compound & symmetry & method & remark & current spin polarization [%] \\
\hline
Au$_{12}$Os$_{2}$Sn$_{10}$Cr$_{2}$Dy & Cmmm & ML-r²SCAN & 4f moments left out & 1 \\
AlIr$_{5}$ & P4/mmm & ML-r²SCAN & - & 4 \\
Cu$_{2}$MnTi$_{2}$ & P4/mbm & ML-r²SCAN & - & 16 \\
FeNiCa$_{2}$S$_{6}$ & C2/m & ML-r²SCAN+U & - & 41 \\
Cu$_{3}$Pd$_{4}$Mn$_{2}$ & C2/m & ML-r²SCAN & - & 41 \\
Fe$_{18}$AgGe$_{4}$Pd & P4/mmm & ML-r²SCAN & - & 72 \\
Rh$_{4}$Ru$_{3}$Ni$_{5}$CoNb$_{6}$ & P4/mmm & ML-r²SCAN & - & -9 \\
CsAgPuSeS2 & P21/m & ML-r²SCAN+rVV10 & - & 92 \\
Y18Sc3Ga8Ni & Fdd2 & ML-r²SCAN & - & 15 \\
MnRb$_{4}$Cl$_{6}$F & F-43m & ML-r²SCAN+U+rVV10 & - & 98 \\
FeIr4Zn2Si & P4/mmm & ML-r²SCAN & - & 54 \\
Y7Cu2Ni9 & I41/amd & ML-r²SCAN & - & 8 \\